Surrogate-model predictions

With estimated HSE06, we obtain for the complex formed by a substitutional N atom and interstitial vanadium in diamond cubic Si (Fd3̄m, #227) a binding energy (positive if they attract) (N_Si(-1) + vanadium_i(+1) → N_Si–vanadium_i(0)) of 2.27 eV.
Calculations on a Na–Zr defect pair (Na_{Hf}–Zr_{Hf}) in monoclinic HfO₂ with estimated HSE06 yield a binding energy (positive if they attract) (Na_Hf(-3) + Zr_Hf(0) → Na_Hf–Zr_Hf(-3)) of 0.07 eV.
Calculations on Ba on Al's site next to a vacancy of N in wurtzite AlN (P63mc) with ML-HSE06 yield a binding energy (positive if they attract) (Ba_Al(+1) + v_N(+2) → Ba_Al–v_N(+3)) of 2.95 eV.